Compound & Symmetry & Method & Result \\
\hline
Sc$_2$AuZnIn & #123 & ML-r2SCAN & B/G 2.03 \\
Ca$_2$Y$_3$Al$_3$Cr$_2$ & #25 & ML-r2SCAN & P(E$_F$) -2 % \\